Within an ML model of the study of a defect (r2SCAN, against HSE06's band edges), H_i in Mg3Zn3Te4Se2 (P-4m2, tetragonal) (remark: further charges may be stable) is found to have a defect's formation energy in mid-gap, under the growth that favours it of 1.81 eV.